# A fitted model's guesses for known or invented materials (not calculations)

crystal, functional, remark, result
amorphous Si0.61Sr0.31Al0.08O0.99N0.44, ML-r²SCAN, a learned potential made the glass, estimated bandgap with tail states 3.35 eV
amorphous Se77Sb12Si11, ML-r²SCAN+D3, a learned potential made the glass, estimated electronic gap not counting tail states 1.48 eV
"amorphous Al2O3-Sc2O3-SiO2 (36.1 mol% SiO2 and 23.8 mol% Sc2O3, balance Al2O3)", ML-HSE06, a learned potential made the glass, estimated bandgap with tail states 5.49 eV
amorphous Al2O3/Y2O3-doped GeO2 (8.8 mol% Al2O3 and 8.2 mol% Y2O3), ML-r²SCAN, a learned potential made the glass, estimated bandgap with tail states 3.71 eV
amorphous Y53Al32As11Sr4 oxide, ML-HSE06, a learned potential made the glass, estimated bandgap with tail states 4.97 eV
amorphous Si63Sc32Ti5 oxynitride with 17% N, ML-HSE06, a learned potential made the glass, estimated bandgap with tail states 4.07 eV
amorphous Ge56Ta44 oxynitride with 30% N, ML-HSE06, a learned potential made the glass, estimated bandgap with tail states 3.36 eV
amorphous Te63Sb37, ML-r²SCAN+D3, a learned potential made the glass, estimated electronic gap not counting tail states 0.92 eV